Formula	Symmetry	Theory	Result
BiMgScSe4	I-4m2	ML-r²SCAN and r²SCAN+rVV10	electronic permittivity 9.5
Y4Mg3Cu4GeSe12	P21	ML-DFT (r2SCAN)	electronic permittivity by r2SCAN 8.3
BaLuHO2	#154	ML-DFT (r2SCAN)	electronic permittivity by r2SCAN 4.06
K2TiH2F8	#14	ML-r²SCAN and HSE06	electronic permittivity 1.94